# Output of a DFT surrogate for materials that may not exist (not first-principles results)

Formula	Theory	Remark	Predicted band gap energy by the Tauc method [eV]
glassy (Al2O3)0.72(Y2O3)0.28	ML-r²SCAN with HSE06's shift	a learned potential made the glass; this method failed a lab check	5.78